Estimates, from a fitted model

# ML-estimated mean atomic volume [Å³]; ML-estimated thermal conductivity [W/(m K)]; ML-estimated bulk modulus [GPa]
Nb$_2$Tl$_2$V$_7$HO$_{24}$ is 14.29 1.60 61
GdSnSeF$_3$ is 18.26 1.10 49.0
Ba$_3$Nb$_2$S$_8$ is 26.1 0.73 41.4
Pnma CdSm$_2$S$_4$ is 25.6 2.14 69
Ca$_2$V$_3$HS$_9$ is 19.13 1.20 46.5
BaCaGe is 33.3 1.07 32.3
Hg$_3$SeCl$_2$O$_4$ is 18.82 0.76 38.2
F$\bar{4}$3m PrSbN is 22.2 7.9 70